Properties predicted by machine learning for possibly hypothetical materials:

FeSn$_2$GeAu$_{18}$ [P1] / ML-r2SCAN / magnitude of the spin polarization at the Fermi level: 0.6 %
BaCd$_2$MoO$_6$ [R$\bar{3}$] / ML-r2SCAN / energy spacing of the two uppermost valence bands: 0.043 eV
Pt$_2$Ag [P6$_3$/mmc] / ML-r2SCAN / imaginary relative permittivity (2nk) at 633 nm: 17.7
CsSrNbSe$_4$ [P2$_1$/m] / ML-r2SCAN+rVV10 / estimated minimum direct energy gap: 2.12 eV
BiZnNbO$_5$ [P$\bar{1}$] / ML-r2SCAN+U shifted to the HSE06 gap / V$_d$: 24.3
In$_3$SbTeSe$_2$ [Cm] / ML-r2SCAN+rVV10 and r2SCAN / highest thickness-shear piezoelectric coupling K²: 2.0 %
Na2SnSc2O6 [C2/m] / ML-r2SCAN + spin-orbit coupling / valence-band spin-splitting energy: 0.00 meV
Fe2B3Zn [P4/mmm] / ML-r2SCAN / R at λ = 650 nm: 52.5 %
Ag3VSe4 [P-43m] / ML-r2SCAN + spin-orbit coupling / conduction-band spin splitting: 0.0 meV
Zr2Ni2GaBi [I-42d] / ML-r2SCAN / energy separation to the next conduction band: 0.00 eV
In2MnCrO6 [P21/c] / ML-r2SCAN+U / phonon band centre: 356 cm-1
Li$_5$VO$_5$ [C2/m], Co$_\text{Li}$ defect, Δμ at the growth limit of lowest defect ΔH$_f$ / ML-r2SCAN with HSE06 band edges (remark: further charges may be stable) / formation energy in the +2 charge state with the Fermi level at the valence band maximum: -3.18 eV
Ca$_4$Pt$_2$In$_5$ [P2/m] / ML-r2SCAN / minimum principal-axis bare plasma energy ħω_p,min: 3.77 eV
Mg$_2$HfO$_4$ [C2/m] / ML-r2SCAN / non-SOC r2SCAN band gap: 4.34 eV
La$_3$RhTe$_8$ [R$\bar{3}$m] / ML-r2SCAN+rVV10 / Debye characteristic temperature: 135 K
Hf$_6$CuSn [P4/mmm] / ML-r2SCAN / interband imaginary permittivity ε″ at 1.25 eV: 39.9
Ac2AsH2I [P-3m1] / ML-r2SCAN / energy of cohesion: 3.97 eV atom⁻¹
Na$_2$Cd$_3$Si$_3$O$_{10}$ [C2/c] / ML-r2SCAN / m*$_{DOS}$ (electrons): 0.42 m_0
Zr$_6$Rh$_8$Ir$_8$Ge$_7$ [Fm$\bar{3}$m] / ML-r2SCAN / total DOS at the Fermi energy: 0.473 per eV per atom
NiCoN$_4$O$_{12}$ [P1] / ML-HSE06 / α$_e$: 19.2 Å³ per formula unit
S6H15NO2 [P-1] / ML-r2SCAN+rVV10 / transverse elastic wave velocity v$_t$: 2.00 km/s
BaSc$_2$Te$_4$ [Pnma], Pd$_\text{Sc}$ defect, Δμ at the growth limit of lowest defect ΔH$_f$ / ML-r2SCAN+rVV10 with HSE06 band edges (remark: further charges may be stable) / formation energy in the -1 charge state with the Fermi level at the valence band maximum: 1.54 eV
K$_2$NiH$_6$ [Fm$\bar{3}$m] / ML-r2SCAN / 12 component of the elastic stiffness tensor in Voigt notation: 8 GPa
Zr3Rh5B2 [P4/mbm] / ML-r2SCAN / R at λ = 550 nm: 48.1 %